BaCuO2 (C2/m) by ML-r2SCAN+U -> vibrational free energy (50 K) 47 meV/atom
Na2BiMoO4(PO4) (Ibca) by ML-DFT (r2SCAN) -> vibrational free energy (50 K) 70 meV/atom